amorphous Ti68Hf14Sr13Co5 oxide by ML-r2SCAN+rVV10 (remark: a learned potential made the glass) -> formation energy per atom (E_form) -3.36 eV/atom
a-Hf₀.₀₆Si₀.₀₉B₀.₃₁N₀.₅₄ (density 2.497 g/cm³) by ML-r2SCAN+rVV10 (remark: a learned potential made the glass) -> formation energy per atom (E_form) -1.15 eV/atom
a-B₀.₅₈N₀.₄₂ (density 2.442 g/cm³) by ML-r2SCAN+rVV10 (remark: a learned potential made the glass) -> formation energy per atom (E_form) -0.71 eV/atom
amorphous Ta64Te25Zr11 oxide by ML-r2SCAN+rVV10 (remark: a learned potential made the glass) -> formation energy per atom (E_form) -2.65 eV/atom
a-Ga₀.₃₄Sb₀.₀₉Te₀.₅₇ by ML-r2SCAN+rVV10 (remark: a learned potential made the glass) -> formation energy per atom (E_form) -0.23 eV/atom
a-Zn₀.₂₂As₀.₁₇Te₀.₄₆Se₀.₁₅ by ML-r2SCAN+rVV10 (remark: a learned potential made the glass) -> formation energy per atom (E_form) -0.14 eV/atom
amorphous Si38In27Te35 by ML-r2SCAN+rVV10 (remark: a learned potential made the glass) -> formation energy per atom (E_form) -0.03 eV/atom
a-Ti₀.₈₉La₀.₁₁O₁.₉₄ by ML-r2SCAN+rVV10 (remark: a learned potential made the glass) -> formation energy per atom (E_form) -3.38 eV/atom
a-Ta₀.₅₉Ti₀.₃₃Nb₀.₀₈O₂.₃₃₅ by ML-r2SCAN+rVV10 (remark: a learned potential made the glass) -> formation energy per atom (E_form) -3.09 eV/atom
amorphous In75B21Co4 oxynitride with 20% N by ML-r2SCAN+rVV10 (remark: a learned potential made the glass) -> formation energy per atom (E_form) -1.63 eV/atom
a-Sn₀.₁₃Ge₀.₄₆Te₀.₄₁ by ML-r2SCAN+rVV10 (remark: a learned potential made the glass) -> formation energy per atom (E_form) 0.04 eV/atom
amorphous N40H28Si32 at 3.314 g/cm³ by ML-r2SCAN+rVV10 (remark: a learned potential made the glass) -> formation energy per atom (E_form) -0.59 eV/atom
a-Ga₀.₄₇In₀.₄₂Zn₀.₁₁Ox by ML-r2SCAN+rVV10 (remark: a learned potential made the glass) -> formation energy per atom (E_form) -1.86 eV/atom
amorphous Al72P28 oxide by ML-r2SCAN+rVV10 (remark: a learned potential made the glass) -> formation energy per atom (E_form) -2.97 eV/atom
a-Hf₀.₃₄Se₀.₄₇S₀.₁₉ by ML-r2SCAN+rVV10 (remark: a learned potential made the glass) -> formation energy per atom (E_form) -1.47 eV/atom
amorphous S oxynitride with 37% N by ML-r2SCAN+rVV10 (remark: a learned potential made the glass) -> formation energy per atom (E_form) -1.08 eV/atom
amorphous Sn52Zn32In16 oxide by ML-r2SCAN+rVV10 (remark: a learned potential made the glass) -> formation energy per atom (E_form) -1.71 eV/atom
Mo₀.₆₉Al₀.₂₇Si₀.₀₄ metallic glass by ML-DFT-r2SCAN (remark: a learned potential made the glass) -> formation energy per atom (E_form) 0.07 eV/atom
a-Ge₀.₀₆Te₀.₆₃Se₀.₃₁ by ML-r2SCAN+rVV10 (remark: a learned potential made the glass) -> formation energy per atom (E_form) 0.07 eV/atom
a-Zr₀.₇Nb₀.₂₂Hf₀.₀₈O₂.₁₁ by ML-r2SCAN+rVV10 (remark: a learned potential made the glass) -> formation energy per atom (E_form) -3.48 eV/atom
amorphous Al67Zn33 oxynitride with 39% N by ML-r2SCAN+rVV10 (remark: a learned potential made the glass) -> formation energy per atom (E_form) -2.02 eV/atom
a-Si₀.₆₆Ge₀.₂₁B₀.₁₃O₁.₉₃₅ by ML-r2SCAN+rVV10 (remark: a learned potential made the glass) -> formation energy per atom (E_form) -2.65 eV/atom
amorphous Y80Zn20 oxide by ML-r2SCAN+rVV10 (remark: a learned potential made the glass) -> formation energy per atom (E_form) -3.42 eV/atom
a-Si₀.₇₂P₀.₂Zr₀.₀₈O₂.₁ by ML-r2SCAN+rVV10 (remark: a learned potential made the glass) -> formation energy per atom (E_form) -2.87 eV/atom
amorphous Fe57B17Y14Co12 by ML-DFT-r2SCAN (remark: a learned potential made the glass) -> formation energy per atom (E_form) 0.02 eV/atom
Ni₀.₆Ca₀.₂₃Ta₀.₁₇ metallic glass by ML-DFT-r2SCAN (remark: a learned potential made the glass) -> formation energy per atom (E_form) -0.03 eV/atom
Ga₀.₉₅Co₀.₀₂P₀.₀₃ metallic glass by ML-DFT-r2SCAN (remark: a learned potential made the glass) -> formation energy per atom (E_form) 0.08 eV/atom
a-Mo₀.₄₆Si₀.₅H₀.₀₄ (density 2.577 g/cm³) by ML-r2SCAN+rVV10 (remark: a learned potential made the glass) -> formation energy per atom (E_form) 0.04 eV/atom
amorphous aluminum silicon lanthanum boron oxynitride (Si/(Al+Si+La+B) = 0.35, La/(Al+Si+La+B) = 0.11, B/(Al+Si+La+B) = 0.11, N/(N+O) = 0.49) by ML-r2SCAN+rVV10 (remark: a learned potential made the glass) -> formation energy per atom (E_form) -2.17 eV/atom
amorphous silicon barium oxynitride (Ba/(Si+Ba) = 0.47, N/(N+O) = 0.66) by ML-r2SCAN+rVV10 (remark: a learned potential made the glass) -> formation energy per atom (E_form) -1.87 eV/atom
a-Al₀.₄₈Ca₀.₃₂Ba₀.₂O₁.₂₄ by ML-r2SCAN+rVV10 (remark: a learned potential made the glass) -> formation energy per atom (E_form) -3.24 eV/atom
a-W₀.₅₄Ge₀.₃₄Zr₀.₁₂O₂.₅₄ by ML-r2SCAN+rVV10 (remark: a learned potential made the glass) -> formation energy per atom (E_form) -2.20 eV/atom